Output of a DFT surrogate for possibly hypothetical materials

Task: estimate the ML-GW (G0W0@r²SCAN) result for CaO9S3 in C2.
Answer: estimated band-gap energy 6.93 eV

Q: What does ML-HSE06 give for Cl8I2Na3 in C2/m?
A: The estimated band-gap energy is 0.45 eV.

Q: What does ML-HSE06 give for BiGaNa2Se4 in P2/m?
A: The estimated band-gap energy is 0.95 eV.

Q: What does ML-HSE06 with spin-orbit coupling give for Y6GeC2S3 in C2/m?
A: The estimated band-gap energy is 0.00 eV.

Task: estimate the ML-HSE06 result for H6O6PtRb2 in R-3.
Answer: estimated band-gap energy 4.35 eV

Task: estimate the ML-HSE06 result for CsAgNpS3 in Cmcm.
Answer: estimated band-gap energy 2.06 eV

Q: What does ML-HSE06 give for Ac3F2Ga3O8 in R-3m?
A: The estimated band-gap energy is 5.06 eV.

Q: What does ML-HSE06 give for AlP3Sr3 in Pc?
A: The estimated band-gap energy is 1.88 eV.